Surrogate-model predictions:

Calculations on the BeO(10−10) (wurtzite structure)/CuPd(110) interface with ML-r2SCAN+rVV10 (remark: this method failed a lab check) yield an interfacial cleavage energy of 0.88 J/m^2.
With ML-r2SCAN+rVV10, we obtain for the LaPO4(001) (monazite structure)/K(110) interface (remark: this method failed a lab check) an interfacial cleavage energy of 0.46 J/m^2.
With ML-r2SCAN+rVV10, we obtain for Pt(001) on RuSi(110) (caesium chloride structure) (remark: this method failed a lab check) an interfacial cleavage energy of 4.53 J/m^2.
Calculations on the Sn-terminated Zr2SnC(0001) (211 MAX structure)/Au(001) interface with ML-r2SCAN+rVV10 (remark: this method failed a lab check) yield an interfacial cleavage energy of 2.51 J/m^2.
Calculations on the CaO(001) (rock salt structure)/Au(001) interface with ML-r2SCAN+rVV10 (remark: this method failed a lab check) yield an interfacial cleavage energy of 0.87 J/m^2.
Calculations on the WO2(111) (tugarinovite structure)/Ta(110) interface with ML-r2SCAN+rVV10 (remark: this method failed a lab check) yield an interfacial cleavage energy of 3.05 J/m^2.
Calculations on the LaInO3(100) (orthorhombic perovskite structure)/In(101) interface with ML-r2SCAN+rVV10 (remark: this method failed a lab check) yield an interfacial cleavage energy of 0.99 J/m^2.
Calculations on the WSi-terminated W5Si3(110) (W5Si3 structure)/Pd(001) interface with ML-r2SCAN+rVV10 (remark: this method failed a lab check) yield an interfacial cleavage energy of 5.04 J/m^2.
With ML-r2SCAN+rVV10, we obtain for the Sn-terminated Zr2SnC(0001) (211 MAX structure)/Cu(001) interface (remark: this method failed a lab check) an interfacial cleavage energy of 2.71 J/m^2.
With ML-r2SCAN+rVV10, we obtain for TiN(001) on B-ended ScB2(0001) (aluminium diboride structure) (remark: this method failed a lab check) an interfacial cleavage energy of 3.28 J/m^2.
With ML-r2SCAN+rVV10, we obtain for Ir(001) on Sn-ended Zr2SnC(0001) (211 MAX structure) (remark: this method failed a lab check) an interfacial cleavage energy of 4.37 J/m^2.
With ML-r2SCAN+rVV10, we obtain for the GaPO4(01−12) (berlinite structure)/Ni(111) interface (remark: this method failed a lab check) an interfacial cleavage energy of 1.11 J/m^2.